{"compound": "Mg3O2Cl2", "space_group": "C2/m", "method": "ML-r2SCAN + SOC", "r2SCAN gap with SOC [eV]": 5.29}